Estimated by a model fitted to DFT

[surrogate HSE06] 4H-SiC (P63mc), one As atom in place of a host C atom immediately neighbouring O occupying one C site: neutral binding energy = 1.06 eV
[ML-HSE06] diamond, nearest-neighbor pair of interstitial sodium and a chromium atom at an interstitial site: binding energy at E_F = mid-gap = -0.23 eV
[ML-estimated HSE06] α-quartz SiO2, nearest-neighbour configuration of the Fe interstitial and the Zr-on-Si substitution: association energy for Zr_Si(0) + Fe_i(+1) → Zr_Si–Fe_i(+1) = 0.26 eV
[estimated HSE06] 2H-WSe2, Mn_W substitutional defect with the P_W substitutional defect as its nearest neighbour: fixed-charge binding energy for Mn_W(0) + P_W(-1) → Mn_W–P_W(-1) = 0.03 eV
[ML-HSE06] β-Si3N4, first-neighbour pair formed by substitutional N on the Si site and substitutional S on the N site: energy lowering upon pairing, N_Si(0) + S_N(+1) → N_Si–S_N(+1) = 2.21 eV
[ML-estimated HSE06] monoclinic HfO2, Ag_Hf substitutional defect and In substituting for Hf on neighbouring sites: binding energy for Ag_Hf(-1) + In_Hf(-1) → Ag_Hf–In_Hf(-2) = 0.2 eV
[ML-estimated HSE06] zinc-blende GaAs (F-43m), single Si atom replacing Ga and an extra Li atom between lattice sites on neighbouring sites: binding energy with the Fermi level at the valence band's top = -0.38 eV
[surrogate HSE06] rock-salt MgO, substitutional Ca on the Mg site next to Sr at a site normally held by Mg: neutral-state association energy = -0.04 eV